A fitted model's guesses for real and hypothetical materials (not calculations):

| Formula | Theory | Remark | Result |
|---|---|---|---|
| Si0.1875Ge0.6875Sn0.125/Si0.78125Ge0.21875 on Si(001) | ML-HSE06+SOC | this method failed a lab check | conduction band offset of Si0.78125Ge0.21875 with respect to Si0.1875Ge0.6875Sn0.125 -0.1 eV |
| In0.1875Ga0.8125As0.625Sb0.375–Al0.5Ga0.5As0.4375Sb0.5625 heterointerface, pseudomorphic on InAs(001) | ML-HSE06+SOC | this method failed a lab check | conduction band offset of Al0.5Ga0.5As0.4375Sb0.5625 with respect to In0.1875Ga0.8125As0.625Sb0.375 0.7 eV |
| CdMgSe (Cd fraction 0.8125)–AlGaAs (Al fraction 0.1875) heterointerface, pseudomorphic on In0.8125Ga0.1875P(001) | ML-HSE06+SOC | this method failed a lab check | conduction band offset of Al0.1875Ga0.8125As with respect to Cd0.8125Mg0.1875Se 0.4 eV |
| Hg0.125Mg0.875Te/Hg0.5Zn0.0625Cd0.4375Te on CdTe(001) | ML-HSE06+SOC | this method failed a lab check | conduction band offset of Hg0.5Zn0.0625Cd0.4375Te with respect to Hg0.125Mg0.875Te -1.2 eV |
| In0.3125Al0.5625Ga0.125As/Al0.75Ga0.25As0.1875Sb0.8125 on InP(001) | ML-HSE06+SOC | this method failed a lab check | conduction band offset of Al0.75Ga0.25As0.1875Sb0.8125 with respect to In0.3125Al0.5625Ga0.125As 0.3 eV |
| ZnCdSe (Zn fraction 0.6875)–AlAsP (P fraction 0.0625) heterointerface, pseudomorphic on GaAs(001) | ML-HSE06+SOC | this method failed a lab check | conduction band offset of AlAs0.9375P0.0625 with respect to Zn0.6875Cd0.3125Se 0.4 eV |
| Si0.375Ge0.625/Si0.75Ga0.25 on Si(001) | ML-HSE06+SOC | this method failed a lab check | conduction band offset of Si0.75Ga0.25 with respect to Si0.375Ge0.625 -0.1 eV |
| CdSeTe (Te fraction 0.9375)–Hg0.125Cd0.875S0.125Te0.875 heterointerface, pseudomorphic on CdTe(110) | ML-HSE06+SOC | this method failed a lab check | conduction band offset of Hg0.125Cd0.875S0.125Te0.875 with respect to CdSe0.0625Te0.9375 -0.3 eV |
| ZnSeTe (Te fraction 0.3125)–AlGaAs (Al fraction 0.5625) heterointerface, pseudomorphic on Ge(110) | ML-HSE06+SOC | this method failed a lab check | conduction band offset of Al0.5625Ga0.4375As with respect to ZnSe0.6875Te0.3125 0.2 eV |
| In0.0625Al0.9375P/GaAs0.3125P0.6875 on GaP(001) | ML-HSE06+SOC | this method failed a lab check | conduction band offset of GaAs0.3125P0.6875 with respect to In0.0625Al0.9375P 0.6 eV |
| AlPSb (Sb fraction 0.9375)–In0.875Al0.125As0.375Sb0.625 heterointerface, pseudomorphic on GaSb(001) | ML-HSE06+SOC | this method failed a lab check | conduction band offset of In0.875Al0.125As0.375Sb0.625 with respect to AlP0.0625Sb0.9375 -0.9 eV |
| In0.1875Al0.125Ga0.6875As–InGaAs (In fraction 0.3125) heterointerface, pseudomorphic on GaAs(001) | ML-HSE06+SOC | this method failed a lab check | conduction band offset of In0.3125Ga0.6875As with respect to In0.1875Al0.125Ga0.6875As -0.2 eV |
| AlAs0.5625Sb0.4375/GaAs on GaAs(001) | ML-HSE06+SOC | this method failed a lab check | conduction band offset of GaAs with respect to AlAs0.5625Sb0.4375 0.0 eV |
| gallium antimonide–MgSTe (Te fraction 0.375) heterointerface, pseudomorphic on InP(110) | ML-HSE06+SOC | this method failed a lab check | conduction band offset of MgS0.625Te0.375 with respect to GaSb 0.3 eV |
| Si0.875Sn0.125/AlAs0.125P0.875 on Si0.46875Ge0.53125(001) | ML-HSE06+SOC | this method failed a lab check | conduction band offset of AlAs0.125P0.875 with respect to Si0.875Sn0.125 -0.1 eV |
| AlGaAs (Al fraction 0.625)–In0.0625Al0.0625Ga0.875P heterointerface, pseudomorphic on GaAs(001) | ML-HSE06+SOC | this method failed a lab check | conduction band offset of In0.0625Al0.0625Ga0.875P with respect to Al0.625Ga0.375As -0.2 eV |
| Al0.9375Ga0.0625As0.5625P0.4375/Si0.59375Ge0.40625 on Si0.5625Ge0.4375(001) | ML-HSE06+SOC | this method failed a lab check | conduction band offset of Si0.59375Ge0.40625 with respect to Al0.9375Ga0.0625As0.5625P0.4375 0.0 eV |
| InAlAs (In fraction 0.625)–In0.25Al0.75As0.1875Sb0.8125 heterointerface, pseudomorphic on InP(001) | ML-HSE06+SOC | this method failed a lab check | conduction band offset of In0.25Al0.75As0.1875Sb0.8125 with respect to In0.625Al0.375As 0.6 eV |
| zinc selenide–In0.875Ga0.125As0.5Sb0.5 heterointerface, pseudomorphic on In0.25Al0.75As(001) | ML-HSE06+SOC | this method failed a lab check | conduction band offset of In0.875Ga0.125As0.5Sb0.5 with respect to ZnSe -0.4 eV |
| InGaAs (In fraction 0.125)–SiGe (Ge fraction 0.96875) heterointerface, pseudomorphic on In0.5Ga0.5P(001) | ML-HSE06+SOC | this method failed a lab check | conduction band offset of Si0.03125Ge0.96875 with respect to In0.125Ga0.875As 0.1 eV |
| HgMgS (Hg fraction 0.6875)–InAlP (In fraction 0.875) heterointerface, pseudomorphic on InP(001) | ML-HSE06+SOC | this method failed a lab check | conduction band offset of In0.875Al0.125P with respect to Hg0.6875Mg0.3125S 0.8 eV |
| InAsSb (Sb fraction 0.5625)–Zn0.3125Mg0.6875S0.875Te0.125 heterointerface, pseudomorphic on GaAs(001) | ML-HSE06+SOC | this method failed a lab check | conduction band offset of Zn0.3125Mg0.6875S0.875Te0.125 with respect to InAs0.4375Sb0.5625 0.9 eV |
| InGaSb (In fraction 0.125)–In0.5Al0.5As0.5625Sb0.4375 heterointerface, pseudomorphic on AlSb(001) | ML-HSE06+SOC | this method failed a lab check | conduction band offset of In0.5Al0.5As0.5625Sb0.4375 with respect to In0.125Ga0.875Sb 0.0 eV |
| GaAsSb (Sb fraction 0.5)–AlAsSb (Sb fraction 0.5) heterointerface, pseudomorphic on In0.25Al0.75As(001) | ML-HSE06+SOC | this method failed a lab check | conduction band offset of AlAs0.5Sb0.5 with respect to GaAs0.5Sb0.5 0.1 eV |